Properties predicted by machine learning for possibly hypothetical materials

We ran ML-r²SCAN+rVV10 with HSE06 band edges on IrO2(110)/1L MoSe2 (remark: this method failed a lab check) and found that its φBn is 1.53 eV.
When NiTe2/1L MoSSe (Se side down) is calculated with ML-r²SCAN+rVV10 with HSE06 band edges (remark: this method failed a lab check), the φBn is 0.96 eV.
We ran ML-r²SCAN+rVV10 with HSE06 band edges on Co(0001)/1L GeS (remark: this method failed a lab check) and found that its φBn is 1.02 eV.
When monolayer SnO on Ni(111) is calculated with ML-r²SCAN+rVV10 with HSE06 band edges (remark: this method failed a lab check), the φBn is 1.67 eV.
We ran ML-r²SCAN+rVV10 with HSE06 band edges on TiN(100)/1L WSe2 (remark: this method failed a lab check) and found that its φBn is 0.20 eV.
We ran ML-r²SCAN+rVV10 with HSE06 band edges on monolayer PtSe2 on Al(100) (remark: this method failed a lab check) and found that its φBn is 0.94 eV.
We ran ML-r²SCAN+rVV10 with HSE06 band edges on monolayer SnS2 on VS2 (remark: this method failed a lab check) and found that its φBn is 0.61 eV.
We ran ML-r²SCAN+rVV10 with HSE06 band edges on Pb(111)/1L GaTe (remark: this method failed a lab check) and found that its φBn is 0.44 eV.
We ran ML-r²SCAN+rVV10 with HSE06 band edges on PdBi2/1L ZrNCl (remark: this method failed a lab check) and found that its φBn is 0.14 eV.
When monolayer arsenene on PdBi2 is calculated with ML-r²SCAN+rVV10 with HSE06 band edges (remark: this method failed a lab check), the φBn is 0.50 eV.
We ran ML-r²SCAN+rVV10 with HSE06 band edges on Sb(01-12)/1L PdS2 (remark: this method failed a lab check) and found that its φBn is 0.48 eV.
When monolayer MoS2 on PdTe2 is calculated with ML-r²SCAN+rVV10 with HSE06 band edges (remark: this method failed a lab check), the φBn is 0.65 eV.